Output of a DFT surrogate for known or invented materials (not calculations).

SrCaMg2H8 (Cmcm) was studied in ML-hybrid DFT (HSE06), where its ε∞ equals 3.77. Within ML-HSE06 + spin-orbit coupling, InAs/GaAsSb (Sb fraction 0.375) grown on In0.25Ga0.75As(001) (remark: this method failed a lab check) is found to have a conduction-band edge of GaAs0.625Sb0.375 above that of InAs of 0.63 eV. BaNa6F12(0001) (R-3m) (from the bulk band edges) was studied in ML-DFT (r2SCAN), where its IP equals 7.80 eV. Ba4Ca2CdAs3P3 (P2/c) (at 300 K) was studied in ML-r2SCAN+rVV10, where its phonon thermal conductivity of the isotopically pure crystal equals 1.75 W/m-K. Within ML-r2SCAN+rVV10 with HSE06 band edges, nickel substituting for sulfur in GeS2 (I-4) (remark: further charges may be stable) is found to have a (+1/0) level relative to the valence band maximum of 0.98 eV. Within ML-r2SCAN+rVV10 with HSE06 band edges, a cubic ScS(100)/orthorhombic LaYO3(110) Schottky contact (remark: this method failed a lab check) is found to have an Ec − EF at the interface of 2.02 eV. amorphous Al2O3 with a crystalline Nb3Re overlayer, with 7 O/nm² at the interface was studied in ML-DFT (r2SCAN) (remark: a learned potential made the glass), where its rigid work of separation equals 2.32 J m-2. a-Mg10As13Te77 was studied in ML-r2SCAN+D3 (remark: a learned potential made the glass), where its formation energy equals -0.02 eV per atom. Within ML-DFT (r2SCAN), Pd/In site exchange in Pd4InSe8 (F-43m) (charge: 0) is found to have a defect formation energy E_form of a closely spaced antisite pair of 1.01 eV. Cu2W3MoSe6S2 (P1) (temperature: 300) was studied in ML-r2SCAN+rVV10, where its r2SCAN-BTE orientationally averaged lattice thermal conductivity at 300 K in the isotopically pure limit equals 12.5 W/m-K. Pm-3m NdHg(100) on P63mc AlN(0001)A was studied in ML-r2SCAN+rVV10 with HSE06 band edges (remark: this method failed a lab check; 4f levels left out), where its Ec − EF at the interface equals 2.75 eV. Within ML-DFT (r2SCAN), Zr10Zn3Sb3 (Amm2) is found to have a compression modulus of 116 GPa.